tetragonal NbMo₂ (I4/mmm, tetragonal); ML-DFT (PBEsol); predicted Eg: 0.00 eV
orthorhombic Mg₅Zn (Pmma, orthorhombic); ML-r2SCAN meta-GGA; predicted Eg: 0.00 eV
PtSnSb2 (P-1); ML-r2SCAN+rVV10; predicted Eg: 0.00 eV
tetragonal SrPtZnAl₂ (I4mm, tetragonal); ML-r2SCAN meta-GGA; predicted Eg: 0.00 eV
rhombohedral SrHg₃Mo₂Au₂O₁₁ (R-3m, rhombohedral); ML-r2SCAN meta-GGA; predicted Eg: 1.69 eV
orthorhombic RbCuThSe₃ (Cmcm, orthorhombic); ML-r2SCAN+rVV10; predicted Eg: 1.98 eV
Mo3Pb (P4/nmm); ML-r2SCAN meta-GGA; predicted Eg: 0.00 eV
tetragonal Cu₂PO₄ (P4₂/mnm, tetragonal); ML-r2SCAN meta-GGA; predicted Eg: 0.00 eV
orthorhombic Ho(OH)S (Pnma, orthorhombic); ML-r2SCAN meta-GGA (remark: 4f levels left out); predicted Eg: 3.21 eV
trigonal CuAgSe₂ (P321, trigonal); ML-r2SCAN+rVV10; predicted Eg: 0.00 eV
Ga4S5 (P63/m); ML-r2SCAN meta-GGA; predicted Eg: 2.33 eV
orthorhombic Ru₁₅O₃₂ (Fmmm, orthorhombic); ML-r2SCAN meta-GGA; predicted Eg: 0.00 eV